Estimates, from a fitted model

Key facts about Cs3Sb1.44Bi0.56Br9
• ML-estimated thermal conductivity k: 0.315 W/m·K
Cr2C exhibits an ML-estimated Young's modulus of 323 GPa.